Q: What does ML-r²SCAN+rVV10 shifted to the HSE06 gap give for KSbSe2 [P-1]?
A: The optical birefringence at 589 nm is 0.75.